Neural-network predictions (not first-principles results):

We ran ML-DFT (r2SCAN) on the (10-11) surface of Sc2Co3Sn [P63/mmc] and found that its surface energy per unit area is 1.7 J/m^2.